Estimated by a model fitted to DFT

Crystal	Theory	Remark	Result
cubic Nb3Al2C(100) on orthorhombic CaSO4(010)	estimated r²SCAN+rVV10	this method failed a lab check: work of separation	work of separation (WoS) 1.08 J m⁻²
hexagonal Ho(10-10) on orthorhombic YGe3(010)	estimated r²SCAN+rVV10	-	work of separation (WoS) 3.35 J m⁻²
orthorhombic Ca3VN3(001) on tetragonal CuInS2(110)	estimated r²SCAN+rVV10	-	work of separation (WoS) 1.44 J m⁻²
tetragonal BiOI(001) on trigonal Nd2O2S(0001)	estimated r²SCAN+rVV10	-	work of separation (WoS) 0.32 J m⁻²
R-3c LaCuO3(01-12) on P-31m BaSb2O6(10-12)	estimated r²SCAN+rVV10	this method failed a lab check: work of separation	work of separation (WoS) 1.48 J m⁻²
I41/amd Mo2N(001) on I4/mmm Sr2ZnN2(001)	estimated r²SCAN+rVV10	this method failed a lab check: work of separation	work of separation (WoS) 1.37 J m⁻²
cubic LaPd3(100) on orthorhombic Cu3Sn(001)	estimated r²SCAN+rVV10	-	work of separation (WoS) 2.83 J m⁻²
D022 NbGa3(101) on tetragonal PdHg(101)	estimated r²SCAN+rVV10	-	work of separation (WoS) 2.4 J m⁻²
Pb(001)/Pd2Si(0001) (Fe2P structure) interface	estimated r²SCAN+rVV10	this method has passed no lab check, and failed one on pairs that react	interfacial cleavage energy 1.84 J m⁻²
Cu(111)/Si-ended CoSi(111) (FeSi structure) interface	estimated r²SCAN+rVV10	this method has passed no lab check, and failed one on pairs that react	interfacial cleavage energy 3.19 J m⁻²
cubic ScPt3(100) on orthorhombic V3B4(001)	estimated r²SCAN+rVV10	-	work of separation (WoS) 4.69 J m⁻²
Al(001)/CoSi2(111) (fluorite structure) interface	estimated r²SCAN+rVV10	this method has passed no lab check, and failed one on pairs that react	interfacial cleavage energy 2.39 J m⁻²